Compound; Method; Remark; Schottky barrier height for electrons [eV]
Ti2Pd on Si(001), with segregated Bi; ML-r2SCAN with HSE06 band edges; this method failed a lab check; 0.29
YNi3/AlGaAs2(001); ML-r2SCAN with HSE06 band edges; this method failed a lab check; 0.55
La2Ni3 on H-terminated diamond(111); ML-r2SCAN with HSE06 band edges; this method failed a lab check; 3.21
Ag3In/c-BN(001); ML-r2SCAN with HSE06 band edges; this method failed a lab check; 3.17
YCu2 on AlGaN2(000-1); ML-r2SCAN with HSE06 band edges; this method failed a lab check; 1.96
HfGe2/SiGe(110); ML-r2SCAN with HSE06 band edges; this method failed a lab check; 0.68
Zr3In/ZnSe(001); ML-r2SCAN with HSE06 band edges; this method failed a lab check; 0.82
Zr6FeAl2 on GaN(0001); ML-r2SCAN with HSE06 band edges; this method failed a lab check; 0.65
TaNi3/ZnO(0001); ML-r2SCAN with HSE06 band edges; this method failed a lab check; -0.69
Pd5B2/Si(001), with In segregation; ML-r2SCAN with HSE06 band edges; this method failed a lab check; 0.61
ReSi/ZnO(0001); ML-r2SCAN with HSE06 band edges; this method failed a lab check; -0.76
RhO2/Si(001), with Ir segregation; ML-r2SCAN with HSE06 band edges; this method failed a lab check; 0.63
Nb6C5/Si(110), with Ca segregation; ML-r2SCAN with HSE06 band edges; this method failed a lab check; 0.27
Mo5Si3 on InP(001); ML-r2SCAN with HSE06 band edges; this method failed a lab check; 0.39
V/H-terminated diamond(111); ML-r2SCAN with HSE06 band edges; this method failed a lab check; 4.67
W5Si3/GaAs(001); ML-r2SCAN with HSE06 band edges; this method failed a lab check; 0.67
ZrCr2 on 4H-SiC(000-1); ML-r2SCAN with HSE06 band edges; this method failed a lab check; 1.66
YTe/Ge(110); ML-r2SCAN with HSE06 band edges; this method failed a lab check; 0.65
La3Se4/diamond(001); ML-r2SCAN with HSE06 band edges; this method failed a lab check; 4.02
Y3Si5/ZnO(10-10); ML-r2SCAN with HSE06 band edges; this method failed a lab check; -0.36
V2AlC on AlGaN2(10-10); ML-r2SCAN with HSE06 band edges; this method failed a lab check; 1.69
ZrGa/BeTe(001); ML-r2SCAN with HSE06 band edges; this method failed a lab check; 1.75
ScRu/diamond(110); ML-r2SCAN with HSE06 band edges; this method failed a lab check; 4.34
CoGa/AlN(000-1); ML-r2SCAN with HSE06 band edges; this method failed a lab check; 2.34
RhTe/Si(001); ML-r2SCAN with HSE06 band edges; this method failed a lab check; 0.57
YPd3/GaAs(001); ML-r2SCAN with HSE06 band edges; this method failed a lab check; 0.58
MoP/InP(001); ML-r2SCAN with HSE06 band edges; this method failed a lab check; 0.37
ScB12/α-Ga2O3(11-20); ML-r2SCAN with HSE06 band edges; this method failed a lab check; 0.18
Lu/4H-SiC(000-1); ML-r2SCAN with HSE06 band edges; this method failed a lab check; 1.89
Ca2In/InGaP2(001); ML-r2SCAN with HSE06 band edges; this method failed a lab check; 0.48
La2Ni3/AlP(001); ML-r2SCAN with HSE06 band edges; this method failed a lab check; 0.36
Ni3Si/AlGaAs2(001); ML-r2SCAN with HSE06 band edges; this method failed a lab check; 0.94